Learned estimates of DFT results (not simulated directly):

With ML-r2SCAN, we obtain for the neutral iron vacancy in Fe7Rh (I4/mmm, #139) (under iron-rich conditions) a formation energy of 1.8 eV. With ML-r2SCAN, we obtain for the neutral oxygen vacancy in Sr5Ta5O17 (Immm, #71) (under oxygen-rich conditions) a formation energy of 6.2 eV. With ML-r2SCAN, we obtain for the neutral copper vacancy in TiIrCu2 (Pmmn, #59) (under copper-rich conditions) a formation energy of 1.2 eV. With ML-r²SCAN+rVV10, we obtain for the neutral germanium vacancy in InGe2LaTe5 (P3m1, #156) (under germanium-rich conditions) a formation energy of 0.6 eV. With ML-r²SCAN+U, we obtain for a neutral O vacancy in Si2P2O7 (P21/c) (O-rich) a formation energy of 4.3 eV. Calculations on the neutral copper vacancy in CuTiS2 (P3m1, #156) (under copper-rich conditions) with ML-r²SCAN+rVV10 yield a formation energy of -0.1 eV. With ML-r2SCAN, we obtain for the neutral vanadium vacancy in ThV7N8 (Fm-3m, #225) (under vanadium-rich conditions) a formation energy of 1.4 eV. With ML-r2SCAN, we obtain for a neutral O vacancy in Ba8HfIr4Sb3O24 (P-1) (O-rich) a formation energy of 3.3 eV. With ML-r2SCAN, we obtain for the neutral holmium vacancy in HoThCo4 (Pmmm, #47) (under holmium-rich conditions) a formation energy of 3.2 eV. Calculations on a neutral Ag vacancy in Ag2BeSiS4 (I-42m) (Ag-rich) with ML-r2SCAN yield a formation energy of 0.6 eV. With ML-r2SCAN, we obtain for a neutral O vacancy in CsKRuO4 (P21/m) (O-rich) a formation energy of 1.9 eV. Calculations on the neutral oxygen vacancy in Ba2AmMoO6 (P-1, #2) (under oxygen-rich conditions) with ML-r²SCAN+U yield a formation energy of 4.9 eV. With ML-r²SCAN+rVV10, we obtain for the neutral tellurium vacancy in Na3GeTe3 (C2/c, #15) (under tellurium-rich conditions) a formation energy of 1.3 eV. Calculations on the neutral gallium vacancy in Ni15GaSi4 (P4/mmm, #123) (under gallium-rich conditions) with ML-r²SCAN+rVV10 yield a formation energy of 3.0 eV. With ML-r²SCAN+U, we obtain for the neutral oxygen vacancy in BiMnVO5 (P-1, #2) (under oxygen-rich conditions) a formation energy of 4.0 eV. Calculations on a neutral Ru vacancy in Mg2YRuO6 (P21/c) (Ru-rich) with ML-r2SCAN yield a formation energy of 8.9 eV.